Compound  Method  Remark  ρ [g/cc]
amorphous Si58B29Mg13 oxynitride with 32% N  ML-r2SCAN+rVV10  a learned potential made the glass  2.45